crystal & symmetry & theory & result \\
\hline
ordered Ni$_2$Ga$_{0.5}$Al$_{0.5}$ & Amm2, no. 38 & ML-r2SCAN & magnetisation 0.05 T \\
Y3Au2Cr & P4/mmm & ML-r2SCAN & interband ε2 (1.25 eV) 19 \\